Predictions of a model fitted to DFT for materials that may not exist.

A (001) slab of Rb₂Bi₂Ti₃O₁₀ (I4/mmm) was studied in ML-r2SCAN+U+rVV10, where its ionisation energy equals 3.74 eV.

A (010) slab of Ba₂SrTi₂S₇ (Fmm2) was studied in ML-DFT-r2SCAN, where its ionisation energy equals 5.02 eV.

Within ML-DFT-r2SCAN, a (100) slab of Mg₃Co₂O₆ (P2₁/c) is found to have an ionisation energy of 4.76 eV.

A (010) slab of RbNb₂PS₁₀ (Pc) was studied in ML-DFT-r2SCAN, where its ionisation energy equals 5.11 eV.

Within ML-r2SCAN+rVV10, the (0001) surface of CdInGaS4 (P63mc) is found to have an ionisation energy of 6.09 eV.

A (100) slab of ordered MgSe₀.₂S₀.₈ (I4̄) was studied in ML-DFT-r2SCAN, where its ionisation energy equals 6.49 eV.

The (011) surface of Zr2P4O11F6 (P21/m) was studied in ML-r2SCAN+rVV10, where its ionisation energy equals 8.39 eV.

Within ML-DFT-r2SCAN, a (101̄) slab of TbNaS₂ (P2₁/c) (remark: 4f levels left out) is found to have an ionisation energy of 5.29 eV.

Within ML-r2SCAN+rVV10, a (010) slab of ordered Ga₁.₇₅Al₀.₂₅Se₅ (Cm) is found to have an ionisation energy of 5.51 eV.

Within ML-DFT-r2SCAN, a (100) slab of BaTe (Fm3̄m) is found to have an ionisation energy of 4.53 eV.

Within ML-DFT-r2SCAN, a (100) slab of Ga₁₂SiO₂₀ (I4̄) is found to have an ionisation energy of 7.31 eV.

Within ML-DFT-r2SCAN, the (112) surface of MgMn4S5 (I-4) is found to have an ionisation energy of 5.81 eV.

The (0001) surface of GaAlGeSiAs2 (P3m1) was studied in ML-DFT-r2SCAN, where its ionisation energy equals 5.04 eV.

A (210) slab of Mg₅Be₇As₈ (Pm) was studied in ML-r2SCAN+rVV10, where its ionisation energy equals 4.56 eV.

The (100) surface of ZnMo2O7 (Pa-3) was studied in ML-DFT-r2SCAN, where its ionisation energy equals 8.78 eV.

Within ML-DFT-r2SCAN, a (001) slab of Bi₃AsSe₃ (P2₁/m) is found to have an ionisation energy of 5.31 eV.

Within ML-DFT-r2SCAN, the (110) surface of SnTc2O6 (P42/mnm) is found to have an ionisation energy of 6.02 eV.

Within ML-r2SCAN+rVV10, the (101) surface of Cd2Mg2Te3Se (C2) is found to have an ionisation energy of 5.91 eV.

Within ML-r2SCAN+rVV10, a (101̄1) slab of Fe₂O₃ (P3̄) is found to have an ionisation energy of 6.27 eV.

Within ML-DFT-r2SCAN, a (101̄1) slab of Tb₂Se₃ (R3̄c) (remark: 4f levels left out) is found to have an ionisation energy of 6.00 eV.

Within ML-r2SCAN+rVV10, the (100) surface of Pb2O3 (P21/c) is found to have an ionisation energy of 5.70 eV.

Within ML-DFT-r2SCAN, a (001) slab of AgCu₂NbTe₄ (P4̄2m) is found to have an ionisation energy of 4.39 eV.

The (110) surface of CuFeGaO4 (P4122) was studied in ML-DFT-r2SCAN, where its ionisation energy equals 5.41 eV.

Within ML-DFT-r2SCAN, a (101̄) slab of ordered Cs₂Te₁.₅S₁.₅ (P2₁/m) is found to have an ionisation energy of 3.80 eV.

A (112̄2) slab of Sc₂Te₂Se (P3₁12) was studied in ML-r2SCAN+rVV10, where its ionisation energy equals 5.33 eV.

A (112) slab of KTaTeO₆ (Imma) was studied in ML-DFT-r2SCAN, where its ionisation energy equals 5.68 eV.

A (110) slab of Nd₃ReO₇ (Cmcm) was studied in ML-DFT-r2SCAN (remark: 4f levels left out), where its ionisation energy equals 3.20 eV.

A (0001) slab of SrAt₂ (P3̄m1) was studied in ML-DFT-r2SCAN, where its ionisation energy equals 6.69 eV.

A (101̄) slab of LiAl₂Zn₄CuTe₈ (C2/m) was studied in ML-r2SCAN+rVV10, where its ionisation energy equals 5.18 eV.

A (103) slab of LiHgP (P4/nmm) was studied in ML-DFT-r2SCAN, where its ionisation energy equals 4.28 eV.

Within ML-DFT-r2SCAN, a (101̄) slab of La₂Hf₂Mg₂Pt₂O₁₃ (Cm) is found to have an ionisation energy of 5.16 eV.

Within ML-DFT-r2SCAN, a (101) slab of RaZr₂O₅ (C2/m) is found to have an ionisation energy of 5.17 eV.